ML-r2SCAN+U predicts that orthorhombic MgMnO₃ (No. 62) (temp. 300 K) has a median free path (heat carriers) of 22 nm. ML-r²SCAN gives monoclinic SrTeO₄ (No. 14) (temp. 300 K) a median free path (heat carriers) of 15 nm.